Surrogate-model predictions

| Formula | Functional | Remark | Interfacial work of separation [J/m2] |
|---|---|---|---|
| Fm-3m Rh(111) on I4/mcm Hf2Si(211) | ML-predicted r²SCAN+rVV10 | - | 5.28 |
| P4/mmm BaNb7O9(001) on Pm-3m MgAu(100) | ML-predicted r²SCAN+rVV10 | - | 1.35 |
| Fm-3m HfN(100) on Pm-3m CoAl(110) | ML-predicted r²SCAN+rVV10 | - | 2.84 |
| δ-NbN(100) on top of Ba3P4(010) | ML-predicted r²SCAN+rVV10 | this method failed a lab check: work of separation | 0.85 |
| LaZn(110) on top of NbIr(100) | ML-predicted r²SCAN+rVV10 | - | 3.71 |
| La2SiO5(−101)–AgMg(110) interface | ML-predicted r²SCAN+rVV10 | this method failed a lab check: a work of adhesion's change between two substrates | 0.91 |
| Au(100) on top of Zr3Te(100) | ML-predicted r²SCAN+rVV10 | - | 3.15 |
| Hf5Al3N(10-10) on top of ZrSi2(021) | ML-predicted r²SCAN+rVV10 | - | 3.08 |
| B-terminated MoB2(0001)–Au(001) interface | ML-predicted r²SCAN+rVV10 | this method has passed no lab check, and failed one on pairs that react | 2.44 |
| W2B(001) on top of Co2FeAl(100) | ML-predicted r²SCAN+rVV10 | - | 6.09 |
| RuB2(110)–Cu(111) interface | ML-predicted r²SCAN+rVV10 | this method has passed no lab check, and failed one on pairs that react | 3.42 |
| I4/mmm Pt2Si(101) on P4mm PbTiO3(100) | ML-predicted r²SCAN+rVV10 | this method failed a lab check: work of separation | 1.07 |